These notes report only estimates from a machine-learned model of what the named methods would give, not calculations or measurements. Some random noise has been added.

The short answer is that the estimated r2SCAN+rVV10 interfacial work of separation for Au(111) on zircon-type YVO4(100) with 3.4 F atoms per square nanometre where the two meet (remark: this method failed a lab check: a work of adhesion's change between two substrates) is 1.2 J/m2.
Using estimated HSE06, we find that the neutral complex binding energy for the C-on-Si substitution with substitutional Be on the Si site as its nearest neighbour in β-Si3N4 is about 1.07 eV.
Question: For the Au(001)/VC(001) (rock salt structure) stack with Cr at 0.91 monolayer coverage between the layers (remark: this method has passed no lab check, and failed one on pairs that react), what is the separation energy per unit area (after relaxation, impurity kept on the side that minimizes the energy) in estimated r2SCAN+rVV10? Answer: about 3.6 J/m².
System: substitutional Te at the interface that Si(001) forms with TiIr3 (remark: an idealized interface); functional: estimated r2SCAN; dopant segregation energy: -1.60 eV.
We report the estimated r2SCAN segregation energy (negative when the best interface site is more stable than a site inside the semiconductor) for interstitial Ag sitting between the Er5Si3 (Mn5Si3 type) film and the SiGe(001) surface (remark: an idealized interface) as -2.9 eV.
Result for Si (Fd-3m) containing an extra Ni atom between lattice sites attached to a monovacancy with one Zn substituted in its first shell, estimated HSE06 level, interstitial detachment energy (cost of moving the added interstitial far from the cluster, all species neutral): 2.90 eV.
When an extra Cu atom between lattice sites held at a cluster of one P substituted next to a vacancy in Ge is treated with estimated HSE06, the interstitial trapping energy (energy before capture minus energy after, neutral charge states throughout) is 4.0 eV.
Result for the P_Ge substitutional defect at the interface of Ge(001) with an overlayer of Sc5Pb3 (remark: an idealized interface), estimated r2SCAN level, minimum segregation energy (interface minus semiconductor interior, at the most favourable site): -1.3 eV.
The neutral-pair binding energy (positive when the pair is more stable than its separate neutral parts) for germanium with W substituting for Ge sitting right next to a single Fe atom replacing Ge, according to estimated HSE06, is 1.4 eV.
For Pt at an interstitial site at the interface of amorphous La0.8Si0.2O1.6 on Si(001) (remark: an idealized interface; a learned potential made the glass), estimated r2SCAN gives the segregation energy (dopant energy at the best interface site minus that inside the semiconductor) as about -0.8 eV.
